Estimates, from a fitted model

compound | ML-estimated heat of formation [eV/atom]
MgHg2Te3 -0.44
GdSI -2.05
Ho2O2(SiN2) -2.73
Li4ZnBr6 -1.66
DyFO -4.22
MnSn -0.09
Ca2TiO4 -3.43
Dy3Ga5 -0.72
IrS -0.36
RbNaH2InO5 -1.37
Al2Au5F21 -1.80
Hg4S -0.05
Sb4Ir -0.33
K2PbCl4 -1.78
Cs0.75Rb0.25H -0.28
Zr2MnO6 -3.14
Ge4.222O (space group R-3m, No. 166) -0.40
Y2GeH8 -0.40
In4Rh -0.29
PrSeBr -2.23
H2N -0.13
Ba2N2 (space group Immm) -0.63
Si2Ir17 -0.14
Cr2Si -0.28
TeCl2 -0.51
MoBi5 0.09
YFe5H2O10 -1.93
Zn16Al7 -0.07
AgSbO2 -0.99
Hg2BrO (space group C2/c, No. 15) -0.47
HfAl0.4Zn2.6 -0.33
AlBr -0.88